Estimated by a model fitted to DFT

We ran ML-HSE06 on a Zn_Ge substitution beside B at a Ge site in diamond-cubic Ge (Fd-3m) and found that its binding energy for B_Ge(-1) + Zn_Ge(-2) → B_Ge–Zn_Ge(-3) is -0.6 eV. When Ta substituting for Y paired with Zn on the Y site in bixbyite Y2O3 is calculated with estimated HSE06, the complex binding energy for total charge +3 is 0.08 eV. We ran ML-estimated HSE06 on the Cl_O substitutional defect immediately neighbouring Ge substituting for Al in α-Al2O3 (R-3c) and found that its binding energy (positive if they attract) (Fermi level at the conduction band's bottom) is 1.54 eV. We ran ML-estimated HSE06 on As on Si's site next to Pd on Si's site in 4H-SiC (P63mc) and found that its binding energy when E_F lies at the conduction band's bottom is 0.82 eV. We ran ML-HSE06 on the 1NN complex of P at a site normally held by Si with an extra Na atom between lattice sites in sinoite (Si2N2O) and found that its binding energy (attraction positive) for P_Si(-1) + Na_i(+1) → P_Si–Na_i(0) is 1.79 eV. We ran ML-HSE06 on substitutional arsenic on the nitrogen sublattice next to yttrium on the aluminum site in wurtzite AlN and found that its binding energy (positive if they attract) (As_N(+1) + Y_Al(0) → As_N–Y_Al(+1)) is 0.15 eV. We ran ML-predicted HSE06 on one B atom in place of a host Ga atom in the first coordination shell of interstitial Fe in α-GaN and found that its binding energy evaluated at mid-gap is 0.83 eV. When La substituting for Hf next to substitutional P on the O site in polar orthorhombic HfO2 is calculated with ML-estimated HSE06, the binding energy for all-neutral constituents is 2.55 eV. When the O_N-Li_i pair in cubic BN is calculated with ML-HSE06, the neutral complex dissociation energy is 2.71 eV. When substitutional Sb on the Si site adjacent to interstitial Cu in diamond cubic Si is calculated with ML-predicted HSE06, the binding energy (attraction positive) for Sb_Si(+1) + Cu_i(+1) → Sb_Si–Cu_i(+2) is -0.4 eV. When the nearest-neighbour pair of Sb on the Si sublattice and substitutional Te on the O site in α-quartz SiO2 (P3221) is calculated with estimated HSE06, the binding energy (positive if they attract) (Sb_Si(+1) + Te_O(+1) → Sb_Si–Te_O(+2)) is -0.26 eV. We ran ML-predicted HSE06 on the Fe_In-Y_Ga complex in InGaZnO4 (P2/m) (an ordered alloy) and found that its binding energy of the neutral pair is 0.14 eV. We ran surrogate HSE06 on the N_O-Si_Al pair in rhombohedral LaAlO3 (R-3c) and found that its defect-pair binding energy for N_O(+4) + Si_Al(+1) → N_O–Si_Al(+5) is -0.51 eV. When Cu in place of one Sn atom paired with N on the O site in rutile SnO2 is calculated with ML-predicted HSE06, the binding energy of the complex formed via Cu_Sn(0) + N_O(+4) → Cu_Sn–N_O(+4) is 4.27 eV. When a complex of tin at a cerium site and interstitial hydrogen in ceria (CeO2) is calculated with ML-estimated HSE06, the binding energy associated with Sn_Ce(0) + H_i(+1) → Sn_Ce–H_i(+1) is 0.45 eV. We ran surrogate HSE06 on one Ta atom in place of a host Mo atom and Ta substituting for Mo on neighbouring sites in molybdenite (MoS2) (P63/mmc) and found that its reaction energy gain for Ta_Mo(-1) + Ta_Mo(-1) → Ta_Mo–Ta_Mo(-2) is -0.54 eV. We ran ML-HSE06 on a complex of Na at a site normally held by Ga and interstitial K at nearest-neighbour separation in zinc-blende GaAs (F-43m) and found that its binding energy (positive if they attract) (Na_Ga(-1) + K_i(+1) → Na_Ga–K_i(0)) is 0.61 eV. We ran ML-HSE06 on La on Si's site next to P on Ge's site in zinc-blende SiGe (F-43m) (an ordered alloy) and found that its defect-pair binding energy for La_Si(0) + P_Ge(+1) → La_Si–P_Ge(+1) is 0.85 eV. We ran estimated HSE06 on niobium at a copper site paired with interstitial sodium in cuprite Cu2O and found that its complex binding energy, Nb_Cu(+2) + Na_i(+1) → Nb_Cu–Na_i(+3) is -1.05 eV. We ran ML-predicted HSE06 on a nearest-neighbor pair of gallium on the nitrogen site and substitutional aluminum on the silicon sublattice in β-Si3N4 and found that its binding energy (positive if they attract) (Al_Si(-1) + Ga_N(+2) → Al_Si–Ga_N(+1)) is 1.74 eV. We ran surrogate HSE06 on Na occupying one Zr site in the first coordination shell of the O monovacancy in monoclinic ZrO2 (P21/c) and found that its binding energy, neutral complex from neutral partners is 7.31 eV. When the Se monovacancy and substitutional As on the Se site on neighbouring sites in 2H-WSe2 is calculated with estimated HSE06, the pair binding energy (As_Se(0) + v_Se(0) → As_Se–v_Se(0)) is 0.28 eV. We ran surrogate HSE06 on the Ge_Mg-V_Mg complex in MgO (Fm-3m) and found that its stabilization energy of the pair in Ge_Mg(0) + v_Mg(-2) → Ge_Mg–v_Mg(-2) is 0.34 eV.